Estimates, from a fitted model

Columns: ML-estimated total thermal conductivity [W/(m K)]; ML-estimated formation enthalpy [eV/atom]; ML-estimated compression modulus [gigapascals]; ML-estimated highest optical phonon frequency [meV]; ML-estimated Debye temperature [K]
InTlO2 (indium thallium oxide): 2.93, -1.4, 86, 63, 245
Nb2GaSe2Cl3O7: 1.61, -1.8, 30.7, 110, 273
Cs-Nb-Bi compound CsNb2Bi: 2.57, -0.08, 35.7, 35, 142
YbMg2As2 (ytterbium magnesium arsenide): 3.57, -1.1, 55, 34, 309
Os3Ni3Sb4 (osmium nickel antimonide): 12.7, -0.09, 161, 33, 264
KBiTe2 (potassium bismuth telluride): 0.78, -0.61, 28.4, 16, 166
Sc0.94Yb1.06Si2O7: 4.80, -3.5, 157, 130, 553
Sr(HO)2: 8.1, -2.0, 31.8, 490, 337
Cs3Ge2P2I13: 0.308, -0.68, 11.1, 37, 105
Tb2NiTeO6: 1.62, -2.6, 124, 90, 363
Cu3NiI2Cl6: 0.94, -0.68, 22.3, 38, 168
rhombohedral InPH6 (R-3, rhombohedral): 2.00, 0.15, 9.8, 290, 233
LaCsRu2O6 (lanthanum cesium ruthenium oxide): 2.24, -2.0, 134, 87, 359
Zr0.23Ti0.77CoSb (zirconium titanium cobalt antimonide): 13.7, -0.69, 134, 35, 405
SbCrOF9: 1.12, -2.2, 13.5, 130, 211
rhombohedral Ca0.9778Sr0.0302Mg0.984Fe0.005Mn0.003C2O6 (R-3, rhombohedral): 5.4, -2.4, 98, 180, 575
Ag3SiP7: 1.60, -0.13, 72, 69, 326
LiY0.94Er0.06F4 (lithium yttrium erbium fluoride): 5.00, -4.1, 81, 59, 423
Fe2Ag6Te2SO13 (Pna21): 0.70, -1.0, 67, 110, 238
TaNb2Se4 (tantalum niobium selenide): 1.48, -1.0, 89, 37, 248
ZnY2(SeO3)4: 1.47, -1.9, 43.8, 110, 299
tetragonal CsZn4Sb3 (cesium zinc antimonide) (P4/mmm, tetragonal): 1.50, -0.25, 28.0, 23, 167
Zr0.94Y0.06O1.926: 4.26, -3.8, 185, 91, 560
GaNaSe2 (gallium sodium selenide): 1.62, -1.0, 30.9, 32, 207
Ni-La-Ce compound Ni0.765La0.6Ce1.4: 1.95, -0.25, 31.5, 22, 143
Cu3NbS2.09O1.91: 2.52, -1.1, 52, 83, 292
Zn(CrTe2)2: 2.21, -0.47, 57, 31, 216
Al5AgGe2Te4: 3.75, -0.37, 35.8, 50, 220
Sm2Sn4O11 (samarium tin oxide): 5.2, -2.6, 173, 91, 463
Tl2GeSe3: 0.407, -0.38, 19.8, 34, 126
CuH6Cl2O3: 2.27, -1.0, 22.6, 400, 323
monoclinic V2GeO6 (Cc, monoclinic): 3.97, -2.3, 155, 110, 571